# ML estimates for possibly hypothetical materials (not simulated directly)

With ML-r2SCAN+rVV10, we obtain for P63/mmc Ti(0001) on Fm-3m TbTe(100) (remark: this method failed a lab check) a W_sep of 2.13 J m-2. With ML-r2SCAN+rVV10, we obtain for triclinic In4Sn3O12 (100) with a tetragonal Ba3In2O6 (001) overlayer (remark: this method failed a lab check) a W_sep of 1.52 J m-2.